Neural-network predictions for possibly hypothetical materials.

[ML-r²SCAN+rVV10] Cr6Ge5Bi4Te30(0001) slab (space group P-31m): surface energy = 0.16 J/m²
[ML-r2SCAN] Sr3As4O13 (space group C2/c): static permittivity = 9.4
[ML-r2SCAN] Li2LaV2O6(112) slab (space group P4/mmm): surface energy = 1.16 J/m²
[ML-r2SCAN] ZnSn4Ge2F2 (space group Cmmm), F–Ge antisite pair, charge: 0: energy to exchange two nearby atoms = 1.26 eV
[ML-r2SCAN] Sr3Al4Ga4 (space group Immm), neutral vacant Ga site, Ga-rich conditions: defect formation energy = 1.51 eV
[ML-r2SCAN] FeBe4Al (space group F-43m), neutral Al vacancy, Al-rich: defect formation energy = 2.72 eV
[ML-r2SCAN] KRbBaF4 (space group I4mm): mean electron mass = 0.57 electron masses
[ML-r2SCAN] Ta3Co6Ag7Pt3 (space group P4/mmm): estimated band gap = 0.00 eV
[ML-r2SCAN] Sb2ScMoO6 (space group R3): bulk modulus = 64 GPa
[ML-r²SCAN+rVV10] Sn2InN (0001) [P63/mmc] deposited on TlCl (110) (remark: this method failed a lab check): work of separation = 0.43 J/m²
[ML-r²SCAN+rVV10] LaAlO3 (11−20)/CuPd (110) interface (remark: this method failed a lab check): work of separation = 1.37 J/m²
[ML-r²SCAN with hybrid band edges] amorphous Hf0.9Ho0.1O1.95/GaN (remark: a learned potential made the glass; this method failed a lab check; 4f levels left out): electron barrier = 1.85 eV